| compound | space group | system | functional | result |
|---|---|---|---|---|
| PuCuF6 | P-1, no. 2 | - | ML-r2SCAN | stiffness matrix element C44 29.7 GPa |
| TaAlBi2O7 | Imma, no. 74 | - | ML-r2SCAN + SOC | conduction-band spin splitting 0.0 meV |
| MoCo5S8 | F-43m, no. 216 | - | ML-r2SCAN | degree of transport spin polarisation 85 % |
| GaNb3Si | Cmmm, no. 65 | - | ML-r2SCAN | hyperbolic spectral bandwidth Δ(ħω) 0.000 eV |
| MgB2S4 | P21/c, no. 14 | - | ML-r2SCAN+rVV10 shifted to the HSE06 gap | refractive index along the c axis at 589 nm 2.37 |
| Ba3CaIn28Sn16 | Pma2 | - | ML-r2SCAN | N(E_F) 0.359 per eV per atom |
| BaSr3SbAsO | P4/nmm | at 300 K | ML-r2SCAN+rVV10 | phonon frequency at which cumulative κ_lat reaches 50% of the total 47.3 cm⁻¹ |
| Sc3Al3Ge2O5 | P63/mmc | - | ML-r2SCAN + SOC | r2SCAN+SOC band gap 0.32 eV |
| In5AgHf6 | P2/m, no. 10 | - | ML-r2SCAN | ρλ 17.1 ×10⁻¹⁶ Ω m² |
| PtCaLiSb | F-43m, no. 216 | - | ML-r2SCAN+rVV10 | mean interband ε″ (800–2500 nm) 11.8 |
| Ag3PtBa | P63/mmc, no. 194 | - | ML-r2SCAN | interband contribution to ε_2 at 0.5 eV 32.6 |
| MnP8Al2 | C2/m, no. 12 | - | ML-r2SCAN | largest sphere-integrated spin magnetic moment 2.50 Bohr magnetons |